| Formula | Functional | Remark | Valence offset (film less substrate) [eV] |
|---|---|---|---|
| C2/m Ga2O3(100) on P63/mmc GaSe(0001) | ML-r2SCAN+rVV10 with HSE06 band edges | - | -2.50 |
| hexagonal AgCoO<sub>2</sub>(10-10)/hexagonal MoTe<sub>2</sub>(0001) interface | ML-r2SCAN+rVV10 with HSE06 band edges | - | -1.15 |
| c-BN(110)/orthorhombic Ta<sub>3</sub>N<sub>5</sub>(023) interface | ML-r2SCAN+rVV10 with HSE06 band edges | - | -0.48 |
| columbite MgNb<sub>2</sub>O<sub>6</sub>(100)/orthorhombic Ca<sub>2</sub>SnO<sub>4</sub>(010) interface | ML-r2SCAN+rVV10 with HSE06 band edges | - | -0.97 |
| rhombohedral Al<sub>2</sub>O<sub>3</sub>(01-12)/orthorhombic AgCuS(100) interface, lattice match 3 | ML-r2SCAN+rVV10 with HSE06 band edges | - | -3.21 |
| orthorhombic BiInO<sub>3</sub>(100)/rhombohedral LiTaO<sub>3</sub>(11-20) interface | ML-r2SCAN+rVV10 with HSE06 band edges | - | 1.05 |
| I4/m Ga2Te5(101) on F-43m ZnSe(110) | ML-r2SCAN+rVV10 with HSE06 band edges | - | 0.46 |
| P4/nmm TmOI(001) on Fd-3m Si(111), fit 2 | ML-r2SCAN+rVV10 with HSE06 band edges | 4f levels left out | -1.75 |